{"formula": "Ca3Cu2Zn2W4", "sg": "Immm", "xc": "ML-r2SCAN", "real permittivity ε′ at 633 nm": 2}
{"formula": "SrCaGe2", "sg": "Pmc21", "xc": "ML-r2SCAN", "interband contribution to ε2 at 1 eV": 7}
{"formula": "Pb2Nb2S7", "sg": "Fd-3m", "xc": "ML-r²SCANh", "estimated minimum direct band gap [eV]": 0.7}
{"formula": "Y2Mg4Mn4Zn3In3", "sg": "P3m1", "xc": "ML-r2SCAN", "interband contribution to ε2 at 1.25 eV": 32}
{"formula": "Bi4V2W2O17", "sg": "P1", "xc": "ML-HSE06", "index of refraction (n)": 2.2}
{"formula": "Ta5Cr9C4N13", "sg": "P-6m2", "xc": "ML-r2SCAN", "theoretical density [g cm⁻³]": 9}
{"formula": "cubic RbGeI3(110) on α-CdP2(110), lattice match 3", "xc": "ML-r²SCAN+rVV10", "shortest distance across the interface [Å]": 2.6}
{"formula": "Na2AgAuAs2", "sg": "P-6m2", "xc": "ML-r²SCAN+rVV10", "visible light transmittance of a 10 nm film [%]": 44}
{"formula": "BaScIrO6", "sg": "P312", "xc": "ML-r2SCAN", "Debye characteristic temperature from the first moment of the phonon spectrum [K]": 634}
{"formula": "Ba2TeGa2As4", "sg": "C2/m", "xc": "ML-r²SCAN+rVV10", "vibrational Helmholtz free energy at 1000 K [meV/atom]": -475}
{"formula": "Sm10CuRh5S27", "sg": "R3c", "xc": "ML-r2SCAN", "largest longitudinal piezoelectric stress constant [C/m²]": 0.8}
{"formula": "Fr2KGdF6", "sg": "Fm-3m", "xc": "ML-r²SCAN+rVV10", "Young modulus [GPa]": 43}
{"formula": "C10H8CoB10", "sg": "P21/c", "xc": "ML-r²SCAN+rVV10", "energy distance to the next-lowest conduction band with the same spin orientation [eV]": 0.0}
{"formula": "Sc3Nb2Rh2", "sg": "I4/mmm", "xc": "ML-r2SCAN", "12 component of the elastic stiffness tensor in Voigt notation [GPa]": 97}
{"formula": "Ag3Cu3P2Se8", "sg": "P1", "xc": "ML-r2SCAN", "largest longitudinal piezoelectric stress constant [C/m²]": 0.2}
{"formula": "ordered Ga0.25Al0.75P", "sg": "P-43m", "case": "Ge on the Ga site", "xc": "ML-HSE06", "remark": "further charges may be stable", "trap depth Ec − Et (0/+) [eV]": 0.1}
{"formula": "Ti2Pd9Au", "sg": "P4/mmm", "xc": "ML-r2SCAN", "33 component of the elastic stiffness tensor in Voigt notation [GPa]": 237}
{"formula": "K3LiCa3Si7", "sg": "P63mc", "xc": "ML-r2SCAN", "vibrational Helmholtz free energy at 298 K [meV/atom]": -9}
{"formula": "PrRh4Sb2", "sg": "P42/mnm", "xc": "ML-r2SCAN", "resistivity × MFP, worst axis [×10⁻¹⁶ Ω m²]": 27}
{"formula": "Sc2Pd12As7", "sg": "P-6", "xc": "ML-r2SCAN", "minimum plasma energy ħω_p [eV]": 1.9}
{"formula": "Sr2FeNbO6", "sg": "P21/c", "xc": "ML-r²SCAN+U", "phonon band centre [cm^-1]": 309}
{"formula": "TaCoAl2", "sg": "I-4m2", "xc": "ML-r2SCAN", "optical absorption per unit volume of a small spherical particle in water between 400 and 700 nm [μm²/μm³]": 12}
{"formula": "MnPdIr", "sg": "P-6m2", "xc": "ML-r2SCAN", "ΔEf with SOC [eV atom⁻¹]": -0.2}
{"formula": "MgGa2Se2O2", "sg": "R-3m", "xc": "ML-r²SCAN+rVV10", "vibrational Helmholtz free energy at 100 K [meV/atom]": 47}